Surrogate-model predictions

cubic sodium oxide (110) on top of rhombohedral KPrO2(10-14) / ML-r2SCAN+rVV10 / work of interfacial separation: 0.8 J m-2
monoclinic CuAl(11-2) on top of hexagonal magnesium diboride (10-11) / ML-r2SCAN+rVV10 / work of interfacial separation: 2.6 J m-2
Pnma GdAlO3(001) on P-43m Cu3NbS4(110) / ML-r2SCAN+rVV10 / work of interfacial separation: 1.3 J m-2
film of vanadium(110) on dimolybdenum carbide (111) (ζ-Fe2N structure) / ML-r2SCAN+rVV10 (remark: this method has passed no lab check, and failed one on pairs that react) / work of separation (WoS): 4.7 J m-2
cubic Co2FeAl(100) on top of cubic SrPd2(110) / ML-r2SCAN+rVV10 / work of interfacial separation: 2.7 J m-2
cubic YbHg(111) on top of cubic LaRh2(111) / ML-r2SCAN+rVV10 / work of interfacial separation: 2.5 J m-2
rhombohedral nickel carbide (10-14) on top of cubic YbHg(100) / ML-r2SCAN+rVV10 / work of interfacial separation: 3.5 J m-2
hexagonal titanium diboride (0001) on top of cubic YPt3(111) / ML-r2SCAN+rVV10 / work of interfacial separation: 5.6 J m-2
orthorhombic Ir2Si(010) on top of cubic Sr3SnO(100) / ML-r2SCAN+rVV10 / work of interfacial separation: 2.2 J m-2
P63/mmc ZrNi3(10-10) on P42/mnm CrO2(101) / ML-r2SCAN+rVV10 / work of interfacial separation: 3.5 J m-2
tetragonal Ti5Se4(110) on top of tetragonal Sr3Ti2O7(001) / ML-r2SCAN+rVV10 (remark: this method failed a lab check: work of separation) / work of interfacial separation: 0.8 J m-2
cubic platinum(111) on top of monoclinic bismuth diselenide (100) / ML-r2SCAN+rVV10 (remark: this method failed a lab check: work of separation) / work of interfacial separation: 2.3 J m-2
P63/mmc Tm(0001) on P213 CoSi(110) / ML-r2SCAN+rVV10 / work of interfacial separation: 3.9 J m-2
F-43m GaAs(110) on P-4m2 AlGaAs2(100) [zincblende (110)] / ML-r2SCAN+rVV10 / work of interfacial separation: 1.9 J m-2
cubic ScPt3(100) on top of cubic ZrRu(111) / ML-r2SCAN+rVV10 / work of interfacial separation: 4.3 J m-2
hexagonal ThNi2(10-11) on top of tetragonal tetrapalladium sulfide (100) / ML-r2SCAN+rVV10 / work of interfacial separation: 3.7 J m-2